{"compound": "Ta3Ag2SnTe8Se", "space_group": "C222_1", "method": "ML-HSE", "estimated band-gap energy [eV]": 0.00}
{"compound": "Bi2Te2Se", "space_group": "R-3m", "method": "ML-GW (G0W0@r²SCAN)", "estimated band-gap energy [eV]": 0.71}
{"compound": "In16PS15", "space_group": "Cm", "method": "ML-HSE", "estimated band-gap energy [eV]": 1.48}
{"compound": "VCr2OF5", "space_group": "C2/c", "method": "ML-HSE", "estimated band-gap energy [eV]": 2.45}
{"compound": "AlAsGe", "space_group": "Pca2_1", "method": "ML-HSE", "estimated band-gap energy [eV]": 1.26}
{"compound": "TlCu5V3O13", "space_group": "P-1", "method": "ML-HSE", "estimated band-gap energy [eV]": 3.03}
{"compound": "Sr2H18C13O11", "space_group": "P2_1", "method": "ML-HSE", "estimated band-gap energy [eV]": 5.90}
{"compound": "Mn2Ti3GeO12", "space_group": "Cmmm", "method": "ML-HSE", "estimated band-gap energy [eV]": 2.19}
{"compound": "TmBS3", "space_group": "Ama2", "method": "ML-HSE06+D3", "remark": "4f levels left out", "estimated band-gap energy [eV]": 2.98}
{"compound": "KNiN4HO5", "space_group": "Cc", "method": "ML-HSE", "estimated band-gap energy [eV]": 4.06}
{"compound": "Sc6SnBi2", "space_group": "P2_12_12_1", "method": "ML-HSE", "estimated band-gap energy [eV]": 0.00}
{"compound": "FeRuO3F", "space_group": "P2_1/m", "method": "ML-HSE", "estimated band-gap energy [eV]": 1.96}
{"compound": "MnAu2F8", "space_group": "P2_1/c", "method": "ML-HSE", "estimated band-gap energy [eV]": 2.62}
{"compound": "Hf2P3O7", "space_group": "C2", "method": "ML-HSE", "estimated band-gap energy [eV]": 1.01}
{"compound": "LaVF6", "space_group": "P-31c", "method": "ML-HSE", "estimated band-gap energy [eV]": 3.57}
{"compound": "CsCeS2", "space_group": "R-3m", "method": "ML-GW (G0W0@HSE06)", "estimated band-gap energy [eV]": 2.87}
{"compound": "TlIn7Hg3Se2S12", "space_group": "R3", "method": "ML-HSE", "estimated band-gap energy [eV]": 2.05}
{"compound": "HgF3", "space_group": "Pbam", "method": "ML-HSE", "estimated band-gap energy [eV]": 1.63}
{"compound": "ordered Cs2.5Rb2.5NiF8", "space_group": "Fmmm", "method": "ML-HSE", "estimated band-gap energy [eV]": 2.82}
{"compound": "Cu26OTe20", "space_group": "Pm", "method": "ML-HSE", "estimated band-gap energy [eV]": 0.00}
{"compound": "LiCaP", "space_group": "P4/m", "method": "ML-HSE", "estimated band-gap energy [eV]": 1.92}
{"compound": "GaRuRhBr6F3", "space_group": "R-3", "method": "ML-HSE", "estimated band-gap energy [eV]": 1.91}
{"compound": "RbIn(SeO3)2", "space_group": "Pnma", "method": "ML-HSE", "estimated band-gap energy [eV]": 4.96}
{"compound": "CsRb2F3", "space_group": "Immm", "method": "ML-HSE", "estimated band-gap energy [eV]": 7.33}
{"compound": "Au2WO6", "space_group": "Aea2", "method": "ML-HSEsol", "estimated band-gap energy [eV]": 2.29}
{"compound": "La2Sc4Zn11Ni4Pt2Rh", "space_group": "R-3m", "method": "ML-HSE", "estimated band-gap energy [eV]": 0.00}
{"compound": "K4CaW3O12", "space_group": "P-1", "method": "ML-HSE", "estimated band-gap energy [eV]": 6.34}
{"compound": "BaMg3Zr4O12", "space_group": "P4/mmm", "method": "ML-HSE", "estimated band-gap energy [eV]": 4.60}
{"compound": "ordered AgInSe1.5S0.5", "space_group": "C2", "method": "ML-GW (G0W0@r²SCAN)", "estimated band-gap energy [eV]": 1.12}
{"compound": "Cs2NaRhH6", "space_group": "P-3m1", "method": "ML-HSE", "estimated band-gap energy [eV]": 4.35}
{"compound": "ZnNiGeO4", "space_group": "Imma", "method": "ML-HSE", "estimated band-gap energy [eV]": 3.34}
{"compound": "GeSiS3", "space_group": "P1", "method": "ML-HSE", "estimated band-gap energy [eV]": 2.67}